Machine-learning estimates, not calculations

| formula | method | remark | work of separation [J m⁻²] |
|---|---|---|---|
| La2GeI2 (0001) (R-3m) covered by Na (110) (Im-3m) | surrogate r2SCAN+rVV10 | this method failed a lab check: work of separation | 0.39 |
| Cu15Si4 (100) (I-43d) covered by HgPo (100) (Fm-3m) | surrogate r2SCAN+rVV10 | - | 1.64 |
| interface between Ni (001) and Si3N4 (10−10) (α-silicon nitride structure) | surrogate r2SCAN+rVV10 | this method failed its lab check | 2.72 |
| CuInTe2 (001) (I-42d) covered by InAs (110) (F-43m) | surrogate r2SCAN+rVV10 | - | 0.81 |
| V (110) (Im-3m) covered by YB12 (100) (Fm-3m) | surrogate r2SCAN+rVV10 | - | 5.05 |
| I4/mcm W5Si3(100) on Pm-3m MgPd(100) | surrogate r2SCAN+rVV10 | - | 2.91 |
| NdAlO3 (11-20) (R-3c) covered by C (100) (Fd-3m) | surrogate r2SCAN+rVV10 | - | 1.82 |
| TaRu (101) (P4/mmm) covered by YSi (001) (Cmcm) | surrogate r2SCAN+rVV10 | - | 2.88 |
| PdSi (101) (Pnma) covered by AuZn (110) (Pm-3m) | surrogate r2SCAN+rVV10 | - | 2.33 |
| Fm-3m Co2FeAl(110) on Pnma Sr3SiO(100) | surrogate r2SCAN+rVV10 | this method failed a lab check: work of separation | 1.39 |
| MoO3 (100) (Pnma) covered by GeSe (100) (Pnma) | surrogate r2SCAN+rVV10 | - | 0.26 |
| P63/mmc Nb2GaC(0001) on P63/mmc MoS2(0001) | surrogate r2SCAN+rVV10 | this method failed a lab check: work of separation | 2.39 |